Surrogate-model predictions

a Fm-3m Ag (111)/P63/m LaBr3 (10-10) junction was studied in ML-predicted r2SCAN+rVV10 (remark: this method failed a lab check: work of separation), where its work of separation equals 0.42 J/m².
a P63/mcm Sc5Si3 (10-10)/Fm-3m BaO (100) junction was studied in ML-predicted r2SCAN+rVV10 (remark: this method failed a lab check: work of separation), where its work of separation equals 1.51 J/m².
Within ML-predicted r2SCAN+rVV10, a P63/mmc Ti3Al (0001)/Pm-3m BaSnO3 (100) junction (remark: this method failed a lab check: work of separation) is found to have a work of separation of 3.84 J/m².
Sc (0001) bonded to ZrSi (210) (FeB structure) was studied in ML-predicted r2SCAN+rVV10 (remark: this method has passed no lab check, and failed one on pairs that react), where its work of separation equals 3.21 J/m².